Crystal; Space group; Case; Functional; Remark; Result
Ge0.96875Sn0.03125/Zn0.6875Mg0.3125S0.625Te0.375 on Si0.65625Ge0.21875Sn0.125(001); -; -; ML-HSE06+SOC; this method failed a lab check; valence band discontinuity ΔE_v (positive if higher in Ge0.96875Sn0.03125) 1.23 eV
orthorhombic Ba3SiO; #62; -; ML-r2SCAN and r2SCAN+rVV10; -; high-frequency dielectric constant 13.6
cubic MnCu2O4; #227; -; ML-DFT-r2SCAN; without LO-TO splitting; highest-frequency Γ mode without LO–TO splitting 637 cm⁻¹
triclinic VCaN3; #1; -; ML-DFT-r2SCAN; -; effective mass of holes 2.01 m0
orthorhombic Si5Ag10Hg5Te8Se12; #42; paired Ag-on-Hg and Hg-on-Ag antisites, charge: 0; ML-DFT-r2SCAN; -; energy cost of swapping two nearby atoms 0.05 eV
trigonal CrErF6; #149; -; ML-DFT-HSE06; 4f levels left out; estimated energy gap 5.86 eV
triclinic Ga5La3Ac2Rb6K4Te20; #2; -; ML-DFT-HSE06; -; estimated energy gap 2.14 eV
orthorhombic Ca7Sr24GeO32; #38; -; ML-r2SCAN0; -; formation energy per atom -2.92 eV per atom
cubic CaNi2Li; #225; -; ML-PBEsol+SOC; -; resistivity ρ at 300 K 12.4 μΩ·cm
TiCu2Ge4Sb5; P-6; -; ML-r2SCAN+rVV10; -; G 34.7 GPa
zinc silicate phase IV (011) surface; -; from the bulk band edges; ML-DFT-HSE06; -; VBM depth below vacuum 8.33 eV
tetragonal U3K4S10; #107; -; ML-r2SCAN+rVV10; -; intraband plasma frequency 0.77 eV
CoScZrO5; P21/c; (010) surface, from the bulk band edges; ML-DFT-r2SCAN; -; VBM depth below vacuum 6.82 eV
rhombohedral PdCoO2(0001) on an orthorhombic Al4CO4(110) substrate; -; -; ML-r2SCAN+rVV10 with HSE06 band edges; this method failed a lab check; Schottky barrier Φ_n 2.78 eV
Be(0001) on SnO2(110) (rutile structure); -; -; ML-r2SCAN+rVV10 with HSE06 band edges; -; Schottky barrier Φ_n -0.41 eV
monoclinic TiGa2MgS6 (100) surface; #15; from the bulk band edges; ML-DFT-HSE06; -; VBM depth below vacuum 7.02 eV